| compound | symmetry | case | method | frequency below which heat is carried (50%) [cm-1] |
|---|---|---|---|---|
| Hf5Mg5Se9O6 | P1 | at 300 K | ML-r2SCAN+rVV10 | 39 |
| Na5NCl2 | R-3m | at 300 K | ML-r2SCAN | 65 |
| GaO (gallium oxide) | P6<sub>3</sub>/mmc | temp. 300 K | ML-r2SCAN+rVV10 | 83 |
| BaZrV<sub>2</sub>O<sub>8</sub> (barium zirconium vanadium oxide) | P-3 | temp. 300 K | ML-r2SCAN | 87 |